ML-r2SCAN+rVV10 gives monoclinic Sr7PbS8 (P2_1/m, monoclinic) an estimated electronic band gap Eg with SOC included of 2.55 eV.
ML-r²SCAN gives orthorhombic Ba6YSc5 (Cmmm, orthorhombic) an imaginary part of the dielectric constant due to interband transitions at 2 eV of 11.5.
ML-r²SCAN predicts that M-dysprosium orthotantalate has a Ranganathan–Ostoja-Starzewski anisotropy index of 0.51.
ML-r²SCAN predicts that monoclinic LaRbTeS (P2_1/c, monoclinic) has a mean energy of the longitudinal polar phonons of 23.7 meV.
ML-r²SCAN gives monoclinic MgIn2F8 (C2/m, monoclinic) a zero-point vibrational energy (ZPVE) of 53.4 meV atom⁻¹.
ML-r²SCAN predicts that tetragonal Ti2ReNb2CuIn2 (P-4m2, tetragonal) has a maximum ρλ over the transport axes of 23.3 ×10⁻¹⁶ Ω m².
ML-r²SCAN predicts that trigonal CsAuIn2S4 (P-3m1, trigonal) (at 300 K) has a median relaxation time of heat-carrying phonons of 10.2 ps.
ML-r²SCAN gives Y8Au4SeS3 (P-6) a root-mean-square Fermi velocity of 2.97 ×10⁵ m/s.
ML-r²SCAN gives trigonal Li2SiGe2Se3S2 (P3, trigonal) a m*_DOS (electrons) of 1.19 mₑ.
ML-r²SCAN gives tetragonal Hf2WGa2 (P4/mbm, tetragonal) (remark: probably metallic, and in good metals electrons carry most of the heat) a κ_min of 0.85 W/mK.
ML-HSE06 gives the (001) surface of monoclinic calcium selenite (CaSeO3) (P2_1/m, monoclinic) (from the bulk band edges) an electron affinity (EA) of 1.49 eV.
ML-r2SCAN+rVV10 with HSE06 band edges gives the V_Cd defect in monoclinic Cd3Se2S (Cc, monoclinic) (in the growth that favours it most) (remark: further charges may be stable) an E_f(q = -1, EF = E_VBM) of 2.86 eV.